Predictions of a model fitted to DFT for known or invented materials

Task: estimate the ML-r²SCAN+U result for As3 Mg3 Mo6 O22 Sr1 in P63.
Answer: universal elastic anisotropy index 0.202

Task: estimate the ML-DFT (r2SCAN) result for Nb1 Ni1 O1 Sc2 in P4/mmm.
Answer: universal elastic anisotropy index 0.197